Q: What does ML-DFT (r2SCAN) give for a largely disordered ReTl/amorphous Al2O3 gate stack, with 2 O/nm² at the interface (remark: a learned potential made the glass)?
A: The rigid work of separation is 1.12 J/m².

Task: estimate the ML-DFT (r2SCAN) result for crystalline Mo3Mg on amorphous HfO2 (remark: a learned potential made the glass).
Answer: rigid work of separation 2.50 J/m²